Within ML-DFT (r2SCAN), Mg2Au6Ge (space group P-3m1, trigonal) is found to have an imaginary part of the dielectric constant due to interband transitions at 0.5 eV of 89. Within ML-DFT (r2SCAN), C5NbGa2 (space group P2_1, monoclinic) is found to have an imaginary part of the dielectric constant due to interband transitions at 0.5 eV of 12. Within ML-DFT (r2SCAN), Cu4Pt3 (space group I-43d) is found to have an imaginary part of the dielectric constant due to interband transitions at 0.5 eV of 95. Sc2NbGaC (space group P4/mmm, tetragonal) was studied in ML-DFT (r2SCAN), where its imaginary part of the dielectric constant due to interband transitions at 0.5 eV equals 6. Ni6P (space group R-3m) was studied in ML-DFT (r2SCAN), where its imaginary part of the dielectric constant due to interband transitions at 0.5 eV equals 98. Within ML-DFT (r2SCAN), CaSc5Zn6 (space group Immm) is found to have an imaginary part of the dielectric constant due to interband transitions at 0.5 eV of 30. Within ML-DFT (r2SCAN), AlZn7Ga5Cu (space group Fm-3m, cubic) is found to have an imaginary part of the dielectric constant due to interband transitions at 0.5 eV of 179. Within ML-DFT (r2SCAN), Sm5Mn15Ga3Bi6 (space group P4/mmm) is found to have an imaginary part of the dielectric constant due to interband transitions at 0.5 eV of 46. Within ML-DFT (r2SCAN), Mg4FeCu12 (space group Im-3m, cubic) is found to have an imaginary part of the dielectric constant due to interband transitions at 0.5 eV of 129. Within ML-DFT (r2SCAN), Al2Fe7Pt2Au (space group P4/mmm) is found to have an imaginary part of the dielectric constant due to interband transitions at 0.5 eV of 72. Within ML-r2SCAN+U, AgNi3O2F6 (space group P-3m1) is found to have an imaginary part of the dielectric constant due to interband transitions at 0.5 eV of 11. Within ML-r2SCAN+rVV10, Ti2Y4Sb3N2 (space group I4/mmm) is found to have an imaginary part of the dielectric constant due to interband transitions at 0.5 eV of 29. Y4MnAu2Sn (space group R-3m, rhombohedral) was studied in ML-DFT (r2SCAN), where its imaginary part of the dielectric constant due to interband transitions at 0.5 eV equals 63. Ti2CuAu5Se8 (space group P3m1, trigonal) was studied in ML-r2SCAN+rVV10, where its imaginary part of the dielectric constant due to interband transitions at 0.5 eV equals 10. Within ML-DFT (r2SCAN), Ag7Al3 (space group C2/m, monoclinic) is found to have an imaginary part of the dielectric constant due to interband transitions at 0.5 eV of 61. Within ML-DFT (r2SCAN), YPt2Sn2 (space group P4/nmm, tetragonal) is found to have an imaginary part of the dielectric constant due to interband transitions at 0.5 eV of 44. Sr3Zn28Ga9 (space group P3m1, trigonal) was studied in ML-DFT (r2SCAN), where its imaginary part of the dielectric constant due to interband transitions at 0.5 eV equals 151. Within ML-DFT (r2SCAN), Hf3Sc (space group Pm-3m, cubic) is found to have an imaginary part of the dielectric constant due to interband transitions at 0.5 eV of 47. Within ML-DFT (r2SCAN), Ca2In5Si (space group Cmcm, orthorhombic) is found to have an imaginary part of the dielectric constant due to interband transitions at 0.5 eV of 61. Th3Al22In9Tc8 (space group Pm-3m, cubic) was studied in ML-DFT (r2SCAN), where its imaginary part of the dielectric constant due to interband transitions at 0.5 eV equals 42. W9MgGe2 (space group P4/mmm) was studied in ML-DFT (r2SCAN), where its imaginary part of the dielectric constant due to interband transitions at 0.5 eV equals 52. MgMnCu4Ga2 (space group Pnnn, orthorhombic) was studied in ML-DFT (r2SCAN), where its imaginary part of the dielectric constant due to interband transitions at 0.5 eV equals 62. Sr4Rh2Zn3 (space group C2/m, monoclinic) was studied in ML-DFT (r2SCAN), where its imaginary part of the dielectric constant due to interband transitions at 0.5 eV equals 61. Within ML-DFT (r2SCAN), La10Ga3Ge3 (space group Fdd2) is found to have an imaginary part of the dielectric constant due to interband transitions at 0.5 eV of 60. Within ML-DFT (r2SCAN), Nb13In3 (space group Fm-3, cubic) is found to have an imaginary part of the dielectric constant due to interband transitions at 0.5 eV of 120. ScIr2Ga (space group Fm-3m) was studied in ML-DFT (r2SCAN), where its imaginary part of the dielectric constant due to interband transitions at 0.5 eV equals 33. Within ML-DFT (r2SCAN), CuCa4Mg5 (space group P4/mmm, tetragonal) is found to have an imaginary part of the dielectric constant due to interband transitions at 0.5 eV of 46. Within ML-DFT (r2SCAN), LaSc3Ge2 (space group Fmmm, orthorhombic) is found to have an imaginary part of the dielectric constant due to interband transitions at 0.5 eV of 35. Within ML-DFT (r2SCAN), YNiCuSn (space group F-43m) is found to have an imaginary part of the dielectric constant due to interband transitions at 0.5 eV of 18. NaAl2Ga6 (space group P4/mmm, tetragonal) was studied in ML-DFT (r2SCAN), where its imaginary part of the dielectric constant due to interband transitions at 0.5 eV equals 96. Within ML-DFT (r2SCAN), Y2Ba3Si (space group P63/mmc) is found to have an imaginary part of the dielectric constant due to interband transitions at 0.5 eV of 35. Within ML-DFT (r2SCAN), Y2Fe2NiIr (space group C2/m, monoclinic) is found to have an imaginary part of the dielectric constant due to interband transitions at 0.5 eV of 63.